I4/mmm K2MgH4(001) on F-43m TiPtSn(100) | ML-r2SCAN+rVV10 (remark: this method failed a lab check) | work of interfacial separation: 0.80 J m⁻²
monoclinic Cu₆Sn₅(100)/tetragonal Hf₂Ge(211) stack | ML-r2SCAN+rVV10 (remark: this method failed a lab check) | work of interfacial separation: 2.60 J m⁻²
cubic NaCl(110)/cubic Si(110) stack, lattice match 3 | ML-r2SCAN+rVV10 (remark: this method failed a lab check) | work of interfacial separation: 0.56 J m⁻²
hexagonal Hf(0001)/tetragonal Mo₅Si₃(110) stack | ML-r2SCAN+rVV10 (remark: this method failed a lab check) | work of interfacial separation: 4.62 J m⁻²
R-3m KTbS2(10-14) on Fm-3m NiO(100) | ML-r2SCAN+rVV10 (remark: this method failed a lab check) | work of interfacial separation: 0.90 J m⁻²
tetragonal Cu₂ZnSnSe₄(100)/orthorhombic CaSc₂O₄(100) stack | ML-r2SCAN+rVV10 (remark: this method failed a lab check) | work of interfacial separation: 0.52 J m⁻²
orthorhombic V₃B₄(001)/trigonal TiS₂(0001) stack | ML-r2SCAN+rVV10 (remark: this method failed a lab check) | work of interfacial separation: 2.69 J m⁻²
Im-3m Mo(100) on P63mc AlN(10-10) | ML-r2SCAN+rVV10 (remark: this method failed a lab check) | work of interfacial separation: 2.78 J m⁻²
tetragonal AlInP₂(001) [zincblende (100)]/cubic KMgF₃(100) stack | ML-r2SCAN+rVV10 (remark: this method failed a lab check) | work of interfacial separation: 0.63 J m⁻²
orthorhombic Ca₂SiO₄(100)/cubic Cu₃TaS₄(100) stack | ML-r2SCAN+rVV10 (remark: this method failed a lab check) | work of interfacial separation: 1.07 J m⁻²
orthorhombic TaVO₅(010)/tetragonal AgAlS₂(101) stack | ML-r2SCAN+rVV10 (remark: this method failed a lab check) | work of interfacial separation: 0.94 J m⁻²
R-3m MgAl2Se4(0001) on Fddd TiGe2(010) | ML-r2SCAN+rVV10 (remark: this method failed a lab check) | work of interfacial separation: 0.29 J m⁻²
tetragonal InGaP₂(112) [zincblende (110)]/cubic Rb₂O(111) stack | ML-r2SCAN+rVV10 (remark: this method failed a lab check) | work of interfacial separation: 0.37 J m⁻²
hexagonal ZnS(0001)A [4H polytype]/tetragonal CuInSe₂(110) stack | ML-r2SCAN+rVV10 (remark: this method failed a lab check) | work of interfacial separation: 0.83 J m⁻²
cubic Au(100)/trigonal SrMg₂As₂(0001) stack | ML-r2SCAN+rVV10 (remark: this method failed a lab check) | work of interfacial separation: 1.52 J m⁻²
hexagonal Mg(0001)/tetragonal NbRu(101) stack, lattice match 3 | ML-r2SCAN+rVV10 (remark: this method failed a lab check) | work of interfacial separation: 2.55 J m⁻²
tetragonal NbRu(101)/orthorhombic Cu₂HgSiS₄(010) stack | ML-r2SCAN+rVV10 (remark: this method failed a lab check) | work of interfacial separation: 2.23 J m⁻²
rhombohedral MoB₂(10-14)/TiSi₂(010) [Cmcm] stack | ML-r2SCAN+rVV10 (remark: this method failed a lab check) | work of interfacial separation: 3.44 J m⁻²
R-3m RbHoO2(0001) on P-3m1 Hf2N2S(0001) | ML-r2SCAN+rVV10 (remark: this method failed a lab check) | work of interfacial separation: 0.31 J m⁻²
cubic AlSb(110)/trigonal CaMg₂Bi₂(0001) stack | ML-r2SCAN+rVV10 (remark: this method failed a lab check) | work of interfacial separation: 0.65 J m⁻²
Fm-3m Cu(100) on P-3m1 MgBr2(0001) | ML-r2SCAN+rVV10 (remark: this method failed a lab check) | work of interfacial separation: 0.33 J m⁻²
cubic CuAu₃(111)/tetragonal SnO₂(110) stack | ML-r2SCAN+rVV10 (remark: this method failed a lab check) | work of interfacial separation: 1.25 J m⁻²
rhombohedral CaCN₂(01-12)/hexagonal K₃As(10-10) stack | ML-r2SCAN+rVV10 (remark: this method failed a lab check) | work of interfacial separation: 0.31 J m⁻²
trigonal GaPO₄(0001)/rhombohedral Ba₃P₂O₈(0001) stack | ML-r2SCAN+rVV10 (remark: this method failed a lab check) | work of interfacial separation: 1.70 J m⁻²
tetragonal MoSi₂(001)/cubic AgSbF₆(100) stack | ML-r2SCAN+rVV10 (remark: this method failed a lab check) | work of interfacial separation: 1.37 J m⁻²
Fd-3m YIr2(100) on R-3m BaSiF6(11-20) | ML-r2SCAN+rVV10 (remark: this method failed a lab check) | work of interfacial separation: 0.71 J m⁻²
Fm-3m Au(111) on Pbca ZnSb(100), fit 3 | ML-r2SCAN+rVV10 (remark: this method failed a lab check) | work of interfacial separation: 1.33 J m⁻²
P42/mnm CrO2(100) on I4/mcm V5Si3(110) | ML-r2SCAN+rVV10 (remark: this method failed a lab check) | work of interfacial separation: 4.69 J m⁻²
orthorhombic GdAlO₃(100)/cubic MgSc₂S₄(110) stack | ML-r2SCAN+rVV10 (remark: this method failed a lab check) | work of interfacial separation: 1.19 J m⁻²
cubic NaBr(100)/cubic Cu(100) stack | ML-r2SCAN+rVV10 (remark: this method failed a lab check) | work of interfacial separation: 0.61 J m⁻²
hexagonal TaSi₂(0001)/orthorhombic Y₃TaO₇(100) stack, lattice match 3 | ML-r2SCAN+rVV10 (remark: this method failed a lab check) | work of interfacial separation: 1.35 J m⁻²
monoclinic InNbO₄(110)/rhombohedral RbHoSe₂(10-14) stack | ML-r2SCAN+rVV10 (remark: this method failed a lab check) | work of interfacial separation: 0.86 J m⁻²